Predictions of a model fitted to DFT for real and hypothetical materials

Q: What does ML-r²SCAN+rVV10 give for H4 I5 In4 N1 [Cmm2, orthorhombic]?
A: The valence-band separation E$_{v1}$ − E$_{v2}$ is 0.029 eV.

Task: estimate the ML-r²SCAN+rVV10 with HSE06 band edges result for P-4m2 CdZnTe2(100) [zincblende (110)] on R-3m RbLuS2(0001).
Answer: conduction band offset ΔE$_{c}$ (positive if lower in RbLuS$_{2}$) -3.10 eV